Machine-learning estimates, not calculations

We ran estimated HSE06 on Sc on Si's site next to interstitial F in silicon (remark: shallow levels aren't counted) and found that its (+2/+1) level measured from the valence band maximum is 0.05 eV.
We ran surrogate HSE06 on Be at an interstitial site and a single O atom replacing C side by side in diamond (remark: shallow levels aren't counted) and found that its transition level above valence band (+2/+1) is 0.38 eV.
We ran ML-HSE06 on a single Co interstitial as a nearest neighbour of O at an interstitial site in SiGe, ordered as zinc blende (the real alloy is random) (remark: shallow levels aren't counted) and found that its energy of the +1/0 transition above the valence band top is 1.03 eV.
We ran ML-estimated HSE06 on the C_As-Y_B complex in zinc-blende BAs (remark: shallow levels aren't counted) and found that its transition level above valence band (0/-1) is 0.23 eV.
We ran estimated HSE06 on Fe on Y's site next to Hf on Y's site in cubic Y2O3 (space group Ia-3) (remark: shallow levels aren't counted) and found that its 0/-1 level, VBM-referenced is 5.06 eV.
We ran surrogate HSE06 on the F-on-O substitution as a nearest neighbour of a single Ni interstitial in monoclinic HfO2 (remark: shallow levels aren't counted) and found that its energy of the 0/-1 transition above the valence band top is 5.06 eV.
When the N_O-F_i complex in α-Al2O3 is calculated with ML-HSE06 (remark: shallow levels aren't counted), the position of the +3/+2 level above the VBM is 0.63 eV.
When the Y-on-Ga substitution and the W_Ga substitutional defect on neighbouring sites in wurtzite GaN (space group P63mc) is calculated with ML-predicted HSE06 (remark: shallow levels aren't counted), the ε(+3/+2) − E_V is 1.22 eV.
When H at an interstitial site in the first coordination shell of interstitial O in fluorite CaF2 is calculated with ML-HSE06 (remark: shallow levels aren't counted), the position of the +1/0 level above the VBM is 3.25 eV.
When a complex of substitutional nickel on the magnesium sublattice and zinc replacing a magnesium atom in MgO (space group Fm-3m) is calculated with estimated HSE06 (remark: shallow levels aren't counted), the transition level above valence band (+1/0) is 1.36 eV.
We ran surrogate HSE06 on a nearest-neighbor pair of a chromium atom at an interstitial site and a sulfur atom occupying an oxygen site in A-type La2O3 (remark: shallow levels aren't counted) and found that its transition level above valence band (+2/+1) is 2.93 eV.
We ran ML-estimated HSE06 on Ga on Zn's site next to W on Zn's site in crystalline InGaZnO4, with Ga and Zn ordered in rows (remark: shallow levels aren't counted) and found that its ε(+3/+2) − E_V is 2.39 eV.
We ran estimated HSE06 on the first-neighbour pair formed by Sc occupying one Si site and a single Mg atom replacing Si in β-Si3N4 (remark: shallow levels aren't counted) and found that its ε(-1/-2) − E_V is 1.36 eV.
When Mg substituting for In paired with an extra, interstitial Cr atom in bixbyite In2O3 (space group Ia-3) is calculated with ML-predicted HSE06 (remark: shallow levels aren't counted), the thermodynamic charge transition level (+2/+1) from the valence band is 1.84 eV.
When a vacant O site beside Ge in place of one Si atom in HfSiO4 (space group I41/amd) is calculated with ML-HSE06 (remark: shallow levels aren't counted), the 0/-2 charge-state transition energy above the VBM is 5.84 eV.
When F on O's site next to Te on O's site in anatase (TiO2) is calculated with ML-HSE06 (remark: shallow levels aren't counted), the ε(+7/+5) referenced to the valence band edge is 1.36 eV.